Estimates only: a machine-learned model predicted what each named method would give, and no value below is a calculation or measurement. Some random noise has been added.

ML-HSE06 defect-pair binding energy for the Ni_La substitutional defect adjacent to an interstitial Ti atom in rhombohedral LaAlO3 (remark: all defects neutral): 6.1 eV.
The value we adopt for the ML-HSE06 complex binding energy (sum of the two neutral formation energies minus that of the neutral pair) of a vacancy left by a missing N atom adjacent to Mo occupying one Ga site in wurtzite GaN is 1.2 eV.
The ML-HSE06 number for the defect-pair binding energy (all species neutral, positive for attraction) of La2O3 containing one Bi atom in place of a host O atom and the Hf interstitial as nearest neighbours is about 3.3 eV.
The entry for the Li_Zn substitutional defect and In occupying one Zn site on neighbouring sites in ZnO records the ML-HSE06 neutral-pair binding energy (positive when the pair is more stable than its separate neutral parts) as 3.2 eV.
Evaluating the complex binding energy (sum of the two neutral formation energies minus that of the neutral pair) for La at a site normally held by Mo next to a single Co atom replacing Mo in MoS2 (P63/mmc) with ML-HSE06 gives 0.7 eV.
Using ML-HSE06, we find that the pairing energy (isolated neutral defects minus neutral pair, positive if bound) for substitutional N on the Sb site paired with the In_Ga substitutional defect at nearest-neighbour distance in zinc-blende GaSb is about 1.2 eV.
If you need the neutral complex binding energy for the first-neighbour pair formed by Sc at an interstitial site and the Cl-on-O substitution in rhombohedral LaAlO3, ML-HSE06 gives about -0.40 eV.
Here the complex binding energy (sum of the two neutral formation energies minus that of the neutral pair) for a complex of S substituting for N and Pt at a site normally held by Al at nearest-neighbour separation in wurtzite AlN is given by ML-HSE06 as 2.0 eV.
The pair dissociation energy (energy needed to split the neutral pair into isolated neutral defects) for a complex of the Zn interstitial and a single Au interstitial at nearest-neighbour separation in bulk 2H-WSe2, according to ML-HSE06, is 1.4 eV.
At the ML-HSE06 level, the association energy (energy released on pairing, with all species neutral) for a pair of adjacent defects in SrTiO3 (I4/mcm) comprising Ru at a site normally held by Ti and interstitial Li is 2.95 eV.
System: bulk 2H-WS2 containing H on the S sublattice and the Nb interstitial as nearest neighbours; functional: ML-HSE06; binding energy (energy released when two neutral defects form a neutral pair): 2.22 eV.
[ML-HSE06] The pair binding strength (energy by which the neutral pair lies below its separate neutral constituents) for a pair of adjacent defects in zinc-blende BAs comprising a single Al interstitial and a single Zr interstitial is 1.0 eV.
Based on ML-HSE06, the defect binding energy (pair and separate parts all uncharged, positive means bound) for the Zr_Zn substitutional defect and In on the Zn sublattice in adjacent positions in the zinc-blende ZnSe lattice is estimated at 0.9 eV.
For an adsorbed Au atom immediately neighbouring the Cr adatom in monolayer MoTe2, we find the ML-HSE06 binding energy (neutral pair relative to its separate neutral parts, positive if bound) to be about 0.16 eV.
At the ML-HSE06 level, the defect-pair binding energy for the As-on-O substitution and a single F atom replacing O side by side in In2O3 (Ia-3) (remark: all defects neutral) is 0.8 eV.
According to ML-HSE06, the pair stabilization energy (energy saved by combining two neutral defects into a neutral complex) for the nearest-neighbour pair of Te on the O sublattice and substitutional Cu on the Hf site in polar orthorhombic HfO2 equals about 4.0 eV.
According to ML-HSE06, the pair binding energy for the S_Te substitutional defect immediately neighbouring Fe at a site normally held by Cd in CdTe (remark: all defects neutral) equals about 0.2 eV.
Here the binding energy (separated minus paired, all defects neutral) for one F atom in an interstitial position directly beside the Hf-on-W substitution in bulk 2H-WSe2 is given by ML-HSE06 as 1.0 eV.
